ML-r²SCAN+SOC gives ordered Zn0.5Hg0.5Te (Pm) a spin-splitting energy ΔE (VB) of 4.70 meV.

ML-r²SCAN+SOC gives BaThO2S (P4/mmm) a spin-splitting energy ΔE (VB) of 0.00 meV.

ML-r²SCAN+SOC predicts that Mg3TaON3 (R3m) has a spin-splitting energy ΔE (VB) of 0.15 meV.

ML-r²SCAN+SOC predicts that ordered Na0.4Li1.6O (C2/m) has a spin-splitting energy ΔE (VB) of 0.00 meV.

ML-r²SCAN+SOC predicts that Ca6N3H2Cl (P-3m1) has a spin-splitting energy ΔE (VB) of 0.00 meV.

ML-r²SCAN+SOC gives C5H3NO3Ge (Pna2_1) a spin-splitting energy ΔE (VB) of 0.02 meV.

ML-r²SCAN+SOC predicts that C12H22B12Cl12N4 (P-1) has a spin-splitting energy ΔE (VB) of 0.00 meV.

ML-r²SCAN+SOC gives Y3ZrO6 (R-3) a spin-splitting energy ΔE (VB) of 0.00 meV.

ML-r²SCAN+SOC gives Ag2HgGeTe2Se2 (C2) a spin-splitting energy ΔE (VB) of 62.00 meV.

ML-r²SCAN+SOC predicts that AcAg(SeO4)2 (R-3) has a spin-splitting energy ΔE (VB) of 0.00 meV.

ML-r²SCAN+SOC gives C5H5ClCuN2O3 (C2/c) a spin-splitting energy ΔE (VB) of 0.00 meV.

ML-r²SCAN+SOC gives Zr2FeRhS2 (R3m) a spin-splitting energy ΔE (VB) of 1.36 meV.